Q: What does ML-r²SCAN+rVV10 give for a bilayer of IBr3 (remark: this method failed a lab check)?
A: The ideal work of separation is 0.221 J/m².

Q: What does ML-r2SCAN meta-GGA give for Mn(SO3)2 (#148)?
A: The r2SCAN electronic dielectric constant is 2.82.

Q: What does ML-r²SCAN+rVV10 give for Cs3HgCl5 (#62)?
A: The m_e* is 0.91 m₀.

Task: estimate the ML-r²SCAN with HSE06 band edges result for the C_N defect in CaBe2N2 (#140) (at the defect's most favorable μ limit) (remark: further charges may be stable).
Answer: defect formation enthalpy with the Fermi energy at midgap 1.59 eV

Task: estimate the ML-r²SCAN+rVV10 result for CsCuSeS3 (P213).
Answer: m_e* 2.8 m₀

Q: What does ML-r²SCAN+rVV10 give for CuUCl6 (#15)?
A: The m_e* is 9.2 m₀.

Q: What does an ML model of the study of adsorption in HSE06 (starting from r²SCAN's structures) give for the Sn3CoNi4 (112) surface (#123)?
A: The HSE06-calculated sulfur adsorption energy ΔE_S is -1.59 eV.

Task: estimate the ML-HSE06 hybrid DFT result for the Cr_Bi defect in Bi4V2O11 (#2) (remark: further charges may be stable).
Answer: ε(0/+) − E_v 1.53 eV

Q: What does ML-r²SCAN+rVV10 with HSE06 band edges give for the Al_Mg defect in Ba2MgBiSb (#36) (remark: further charges may be stable)?
A: The ε(-/0) − E_v is 1.21 eV.

Task: estimate the ML-r²SCAN+U result for AgMgO4 (#147).
Answer: effective mass (holes) 3.6 m₀

Q: What does ML-r2SCAN meta-GGA give for CsY2O7 (#10)?
A: The estimated band-gap energy is 0.45 eV.

Task: estimate the ML-HSE06, on the structure from r²SCAN result for silver metagermanate (#19).
Answer: HSE06 electronic dielectric constant 4.41

Task: estimate the ML-r2SCAN meta-GGA result for InGa12Al7 (#148).
Answer: estimated band-gap energy 0.00 eV

Task: estimate the ML-r²SCAN+rVV10 result for the Cu3Au (111)/ML MoSSe (S side down) junction.
Answer: work of separation without relaxation 0.85 J/m²

Task: estimate the ML-r²SCAN+rVV10 result for a bilayer of ScTe2S (remark: this method failed a lab check).
Answer: ideal work of separation 0.386 J/m²

Q: What does ML-r2SCAN meta-GGA give for AuCo deposited on amorphous Al2O3, with 7 interfacial O atoms per nm² (remark: a learned potential made the glass)?
A: The ideal work of separation with unrelaxed surfaces is 2.03 J/m².